Estimates, from a fitted model

Product: Ge2Y
ML-estimated shear modulus: 40 GPa
Product: Sr6Sc4Sn3Se14S4
ML-estimated bandgap: 2.33 eV
Product: Pt0.8Pd0.2Sb2
ML-estimated atomic volume Ω: 23 Å³
Product: TbCuH3SeO7
ML-estimated atomic volume Ω: 10.7 Å³